Estimates, from a fitted model

Columns: ML-estimated melting point [K]; ML-estimated formation enthalpy [eV atom⁻¹]
Br7Ca2Sm 919 -2.3
I41/a Mo5F6 977 -1.5
Ca21Si2Au10 1094 -0.60
Be13Tl 1648 0.04
diyttrium tritelluride (Y2Te3) 1798 -1.6
P21/m BiTa3O9 1804 -2.7
Ge0.93Sn0.07O2 1372 -1.9
Si5Sr3 1460 -0.44